A fitted model's guesses for known or invented materials (not calculations).

ML-r2SCAN+rVV10 run on Li4IBr3 (Fmm2) finished: Debye temperature = 171 K
ML-r2SCAN+rVV10 run on Mo5H7CdCl2N3O3 (P-1) finished: Debye temperature = 315 K
ML-r2SCAN+rVV10 run on tantalum zinc telluride (TaZnTe5) (Cmcm) finished: Debye temperature = 166 K
ML-r2SCAN run on Ac4(Te4O10)(SeO4)4 (P-1) finished: Debye temperature = 251 K
ML-r2SCAN run on H4SrCa3 (Pmn21) finished: Debye temperature = 365 K
ML-r2SCAN run on In5Cr4Sn intermetallic (Cm) finished: Debye temperature = 240 K
ML-r2SCAN+U run on Mo12O13 (Pbam) finished: Debye temperature = 516 K
ML-r2SCAN run on CrNb4 intermetallic (I4/m) finished: Debye temperature = 265 K